Surrogate-model predictions for materials that may not exist (not simulated directly):

monoclinic CaNbAg4Sb3Pt2 (Cm) by ML-r2SCAN -> ε2^inter(5 eV) 8.06
La2AuSi2 (C2/m) by ML-r2SCAN -> ε2^inter(5 eV) 9.0
AuNi5Se4 (I4/mmm) by ML-r2SCAN+rVV10 -> ε2^inter(5 eV) 5.44
Sr6HfTiGaP (P2/m) by ML-r2SCAN -> ε2^inter(5 eV) 3.53
tetragonal La3Ru2Ag (P4/mmm) by ML-r2SCAN -> ε2^inter(5 eV) 7.57
monoclinic Ca13EuGa6Pt2 (C2/m) by ML-r2SCAN -> ε2^inter(5 eV) 4.54
orthorhombic Sc4W5B (Cmmm) by ML-r2SCAN -> ε2^inter(5 eV) 11.2
orthorhombic ZnZrTe2 (Amm2) by ML-r2SCAN -> ε2^inter(5 eV) 10.9
Ba2Mg3Zn6Pt10O36 (P-3m1) by ML-r2SCAN -> ε2^inter(5 eV) 5.34
tetragonal Mn2Pd9Al (P4/mmm) by ML-r2SCAN -> ε2^inter(5 eV) 5.63
HfCoSi3 (Cmmm) by ML-r2SCAN -> ε2^inter(5 eV) 14.1
cubic V6IrSb (Pm-3) by ML-r2SCAN -> ε2^inter(5 eV) 10.0
tetragonal W2Co (I4/mmm) by ML-r2SCAN -> ε2^inter(5 eV) 17.2
tetragonal MnZnAl6 (P4/m) by ML-r2SCAN -> ε2^inter(5 eV) 5.71
tetragonal CaCu2Co3 (P4/mmm) by ML-r2SCAN -> ε2^inter(5 eV) 4.95
monoclinic CuV3Sn (C2/m) by ML-r2SCAN -> ε2^inter(5 eV) 9.7
orthorhombic Sr4Zn3Ga (Pmm2) by ML-r2SCAN -> ε2^inter(5 eV) 3.55
orthorhombic HfNb3Ru4 (Pmmm) by ML-r2SCAN -> ε2^inter(5 eV) 15.7
tetragonal Lu3Ag9Te4Se8 (P4/mmm) by ML-r2SCAN+rVV10 -> ε2^inter(5 eV) 8.24
rhombohedral Sr2Ag6In3 (R-3c) by ML-r2SCAN -> ε2^inter(5 eV) 3.87
Ba6Ca16Mg3Sn5 (I4/mcm) by ML-r2SCAN -> ε2^inter(5 eV) 3.38
hexagonal HfAl2 (P63/mmc) by ML-r2SCAN -> ε2^inter(5 eV) 10.8
orthorhombic Ni2Al2P (Pmmn) by ML-r2SCAN -> ε2^inter(5 eV) 10.7
monoclinic Pd5Ag2Si3 (P21/m) by ML-r2SCAN -> ε2^inter(5 eV) 6.67